A fitted model's guesses (not first-principles results):

ML-r2SCAN, quasi-harmonic to first order run on monoclinic Y4LuInPdRu (P2/m, monoclinic) finished: αV/3 at 300 K (r2SCAN) = 11 ×10⁻⁶ K⁻¹
ML-r2SCAN run on triclinic Ca3Cu6(PO4)8 (P1, triclinic) finished: orientation-averaged linear expansion coefficient α(300 K) = 9 ×10⁻⁶ K⁻¹
ML-r2SCAN run on trigonal Eu2O(OH)2 (P-3m1, trigonal) finished: orientation-averaged linear expansion coefficient α(300 K) = 17 ×10⁻⁶ K⁻¹
ML-r2SCAN run on cubic Mg2Ge (Fm-3m, cubic) finished: orientation-averaged linear expansion coefficient α(300 K) = 15 ×10⁻⁶ K⁻¹
ML-r2SCAN run on orthorhombic BaC2 (Cmce, orthorhombic) finished: orientation-averaged linear expansion coefficient α(300 K) = 15 ×10⁻⁶ K⁻¹
ML-r2SCAN, quasi-harmonic to first order run on tetragonal Cu2Ag7 (I4/mmm, tetragonal) finished: αV/3 at 300 K (r2SCAN) = 20 ×10⁻⁶ K⁻¹
ML-r2SCAN+rVV10 run on trigonal PuSe2 (P-3m1, trigonal) finished: orientation-averaged linear expansion coefficient α(300 K) = 13 ×10⁻⁶ K⁻¹
ML-r2SCAN+rVV10 run on tetragonal In2AlAs3 (I-4m2, tetragonal) finished: orientation-averaged linear expansion coefficient α(300 K) = 5 ×10⁻⁶ K⁻¹